Estimated by a model fitted to DFT

| formula | case | functional | diffusion barrier [eV] |
|---|---|---|---|
| Al2O3 | +5 state of Ta atom at an interstitial site, θ-phase | ML-predicted r2SCAN | 2.23 |